Values estimated by a neural network (not calculations)

Mg2MoO7Se (space group P21); ML-DFT-r2SCAN; largest longitudinal g: 145 mV m/N
Ga2SSe2 (space group C2/m), at T = 300 K; ML-r2SCAN+rVV10; tunnelling percent of conductivity: 1.7
BrCaCl2IRb2 (space group I4mm); ML-r2SCAN shifted to the HSE06 gap with spin–orbit coupling; refractive index at 589 nm (across c): 1.71
RbYTe2 (space group R-3m); ML-r2SCAN+rVV10 shifted to the HSE06 gap; refractive index at 589 nm (across c): 2.77
ClO4TeV (space group P21); ML-r2SCAN+U; density: 4.08 g/cm³
Ag-Pt-Zn compound AgPtZn6 (space group R-3); ML-DFT-r2SCAN; interband ε2 (5 eV): 4.81
GaO2Pd2Zn (space group Ibam); ML-DFT-r2SCAN; width of hyperbolic range: 0.600 eV
Y-Pt-In compound Y2PtIn (space group Fm-3m); ML-r2SCAN+rVV10; Young's modulus: 70 GPa